Surrogate-model predictions

rhombohedral RbLuO2(10-14) grown on cubic AlP(111)A by estimated r²SCAN+rVV10 → ideal work of separation 1.18 J/m²
hexagonal ScAl3C3(0001) grown on hexagonal GaN(11-20) by estimated r²SCAN+rVV10 → ideal work of separation 2.09 J/m²